GaAs0.875P0.125/Al0.25Ga0.75As0.75P0.25 on GaAs(001) | ML-HSE06 + SOC (remark: this method failed a lab check) | CBO (Al0.25Ga0.75As0.75P0.25 − GaAs0.875P0.125) 0.22 eV
GaAs0.625Sb0.375/Al0.375Ga0.625As0.9375P0.0625 on Zn0.575Cd0.425Se(110) | ML-HSE06 + SOC (remark: this method failed a lab check) | CBO (Al0.375Ga0.625As0.9375P0.0625 − GaAs0.625Sb0.375) 0.09 eV
AlAs0.8125Sb0.1875/Al0.375Ga0.625As heterojunction on GaAs(001) | ML-HSE06 + SOC (remark: this method failed a lab check) | CBO (Al0.375Ga0.625As − AlAs0.8125Sb0.1875) 0.28 eV
Al0.0625Ga0.9375As/Zn0.1875Cd0.8125Se heterojunction on GaSb(110) | ML-HSE06 + SOC (remark: this method failed a lab check) | CBO (Zn0.1875Cd0.8125Se − Al0.0625Ga0.9375As) 0.27 eV
In0.4375Al0.5625As/Al0.875Ga0.125As0.4375Sb0.5625 heterojunction on InAs(110) | ML-HSE06 + SOC (remark: this method failed a lab check) | CBO (Al0.875Ga0.125As0.4375Sb0.5625 − In0.4375Al0.5625As) 0.73 eV
GaSb/Hg0.6875Mg0.3125Se0.8125Te0.1875 heterojunction on InAs0.625P0.375(001) | ML-HSE06 + SOC (remark: this method failed a lab check) | CBO (Hg0.6875Mg0.3125Se0.8125Te0.1875 − GaSb) -1.02 eV
Ge/Si0.625Ge0.25Sn0.125 heterojunction on Ge(110) | ML-HSE06 + SOC (remark: this method failed a lab check) | CBO (Si0.625Ge0.25Sn0.125 − Ge) -0.18 eV
In0.75Al0.25As/InAs0.125P0.875 heterojunction on InP(001) | ML-HSE06 + SOC (remark: this method failed a lab check) | CBO (InAs0.125P0.875 − In0.75Al0.25As) 0.06 eV
In0.3125Ga0.6875As0.75P0.25/Al0.5Ga0.5As heterojunction on AlAs0.9375P0.0625(001) | ML-HSE06 + SOC (remark: this method failed a lab check) | CBO (Al0.5Ga0.5As − In0.3125Ga0.6875As0.75P0.25) 0.52 eV
GaAs0.5625P0.4375/In0.3125Al0.6875P heterojunction on AlP(001) | ML-HSE06 + SOC (remark: this method failed a lab check) | CBO (In0.3125Al0.6875P − GaAs0.5625P0.4375) -0.48 eV
In0.625Ga0.375As0.9375P0.0625/GaAs0.375Sb0.625 heterojunction on InP(110) | ML-HSE06 + SOC (remark: this method failed a lab check) | CBO (GaAs0.375Sb0.625 − In0.625Ga0.375As0.9375P0.0625) 0.57 eV
In0.3125Al0.4375Ga0.25As0.8125Sb0.1875/In0.125Al0.5625Ga0.3125As0.375Sb0.625 heterojunction on In0.75Ga0.25As(001) | ML-HSE06 + SOC (remark: this method failed a lab check) | CBO (In0.125Al0.5625Ga0.3125As0.375Sb0.625 − In0.3125Al0.4375Ga0.25As0.8125Sb0.1875) 0.52 eV
In0.25Ga0.75As0.0625Sb0.9375/In0.3125Al0.5625Ga0.125P0.625Sb0.375 heterojunction on GaAs(001) | ML-HSE06 + SOC (remark: this method failed a lab check) | CBO (In0.3125Al0.5625Ga0.125P0.625Sb0.375 − In0.25Ga0.75As0.0625Sb0.9375) 0.08 eV
In0.1875Ga0.8125P/AlAs0.8125Sb0.1875 heterojunction on GaP(110) | ML-HSE06 + SOC (remark: this method failed a lab check) | CBO (AlAs0.8125Sb0.1875 − In0.1875Ga0.8125P) -0.64 eV
AlSb/CdS0.625Te0.375 heterojunction on InP0.625Sb0.375(001) | ML-HSE06 + SOC (remark: this method failed a lab check) | CBO (CdS0.625Te0.375 − AlSb) -1.11 eV
InAs/In0.4375Ga0.5625As0.375Sb0.625 on GaSb(001) | ML-HSE06 + SOC (remark: this method failed a lab check) | CBO (In0.4375Ga0.5625As0.375Sb0.625 − InAs) 0.45 eV
In0.9375Ga0.0625As/GaAs0.25Sb0.75 on In0.875Al0.125As(001) | ML-HSE06 + SOC (remark: this method failed a lab check) | CBO (GaAs0.25Sb0.75 − In0.9375Ga0.0625As) 0.66 eV
In0.4375Al0.375Ga0.1875As/In0.25Al0.75As heterojunction on InP(001) | ML-HSE06 + SOC (remark: this method failed a lab check) | CBO (In0.25Al0.75As − In0.4375Al0.375Ga0.1875As) 0.43 eV
AlAs0.625Sb0.375/Hg0.1875Cd0.8125Se heterojunction on GaAs(001) | ML-HSE06 + SOC (remark: this method failed a lab check) | CBO (Hg0.1875Cd0.8125Se − AlAs0.625Sb0.375) -0.99 eV
Zn0.3125Cd0.6875Se/InAs on InAs(001) | ML-HSE06 + SOC (remark: this method failed a lab check) | CBO (InAs − Zn0.3125Cd0.6875Se) -0.42 eV
In0.1875Al0.125Ga0.6875Sb/GaAs0.0625Sb0.9375 heterojunction on In0.25Al0.75As(001) | ML-HSE06 + SOC (remark: this method failed a lab check) | CBO (GaAs0.0625Sb0.9375 − In0.1875Al0.125Ga0.6875Sb) 0.08 eV
In0.1875Al0.5Ga0.3125As0.4375Sb0.5625/AlAs heterojunction on GaAs(110) | ML-HSE06 + SOC (remark: this method failed a lab check) | CBO (AlAs − In0.1875Al0.5Ga0.3125As0.4375Sb0.5625) 0.07 eV
ZnSe/GaP on GaAs(110) | ML-HSE06 + SOC (remark: this method failed a lab check) | CBO (GaP − ZnSe) 0.05 eV
In0.8125Al0.1875As0.125P0.875/CdSe on InP(001) | ML-HSE06 + SOC (remark: this method failed a lab check) | CBO (CdSe − In0.8125Al0.1875As0.125P0.875) -0.54 eV